Estimates, from a fitted model

Columns: ML-estimated longitudinal sound speed [km/s]; ML-estimated mean atomic volume [Å³]; ML-estimated θ_D [kelvins]; ML-estimated compression modulus [gigapascals]; ML-estimated linear thermal expansion coefficient [10⁻⁶/K]
TiMnNi2O2, 6.2, 11.10, 416, 146, 11.3
Yb4Pb [C2/c], 2.38, 34.2, 141, 28.8, 21.2
Bi4Ru5, 3.63, 19.92, 190, 110, 11.1
Sr0.81Ca0.19Co1.91As2, 4.38, 18.31, 268, 64, 15.0
BeSb2S4, 3.38, 22.8, 221, 24.3, 15.8
NbSbTe, 4.72, 23.2, 294, 102, 9.8
Li15CN3Cl7, 5.8, 14.93, 425, 33.2, 25.3
Na3Li6Ca6Ga2P9, 6.2, 20.1, 427, 47.8, 16.4
Sr0.92Ni4Sb0.83Sn11.17, 4.00, 21.9, 251, 82, 15.5
RbLi2Y2N3O9, 4.72, 13.26, 338, 45.2, 24.2
CaCo1.29Rh0.116Ni0.464As2 [I4/mmm], 4.70, 16.69, 275, 70, 15.9
Mn5Si0.47P0.53B2, 7.0, 10.17, 583, 167, 12.0
AlBiMn2Yb, 3.73, 21.3, 232, 57, 16.1
Zn0.9Co0.1 [Fm-3m], 4.50, 14.12, 321, 96, 20.8
Al2VTe4, 3.27, 29.0, 192, 29.6, 12.5
AlSiS3, 5.3, 19.77, 325, 41.6, 11.5